Y7Ni2Hg2GeTe5 (Imm2), (112) surface; ML-r²SCAN+rVV10; surface energy per unit area 0.9 J m-2
Mg6Nb2V intermetallic (P4/nmm), (001) surface; ML-r²SCAN+rVV10; surface energy per unit area 0.8 J m-2
RhPdPt6 intermetallic (P4/mmm), (111) surface; ML-r2SCAN; surface energy per unit area 2.0 J m-2
Fe2Pt intermetallic (Immm), (123) surface; ML-r2SCAN; surface energy per unit area 2.0 J m-2
lanthanum silver telluride LaAgTe2 (P21/c), (011) surface; ML-r2SCAN; surface energy per unit area 0.4 J m-2
Be13Al2Si13P28 (P1), (010) surface; ML-r2SCAN; surface energy per unit area 1.2 J m-2
Be10Ge3Te16 (P-43n), (110) surface; ML-r²SCAN+rVV10; surface energy per unit area 0.6 J m-2
Cu8GeS6 (Pna21), (001) surface; ML-r2SCAN; surface energy per unit area 0.3 J m-2
Zr5Pb3Sb (P63/mcm), (10-10) surface; ML-r2SCAN; surface energy per unit area 1.2 J m-2
magnesium scandium niobium nitride MgScNb2N5 (P2/m), (110) surface; ML-r2SCAN; surface energy per unit area 1.1 J m-2
Y2NbO5 (C2/m), (010) surface; ML-r2SCAN; surface energy per unit area 1.2 J m-2
sodium zirconium phosphide NaZr2P3 (P-4m2), (110) surface; ML-r²SCAN+rVV10; surface energy per unit area 0.9 J m-2
strontium iron oxide SrFeO2 (P-421m), (101) surface; ML-r²SCAN+U; surface energy per unit area 1.0 J m-2
PdPt6Sn (P4/mmm), (001) surface; ML-r2SCAN; surface energy per unit area 1.6 J m-2
gadolinium iron oxide GdFeO3 (R-3c), (10-14) surface; ML-r²SCAN+U; surface energy per unit area 1.2 J m-2
scandium hafnium sulfide Sc5HfS4 (P3m1), (10-10) surface; ML-r²SCAN+rVV10; surface energy per unit area 1.3 J m-2